Estimated by a model fitted to DFT

| crystal | method | work of separation [J/m²] |
|---|---|---|
| VNi3(101)/IrSi(011) stack | ML-predicted r2SCAN+rVV10 | 4.45 |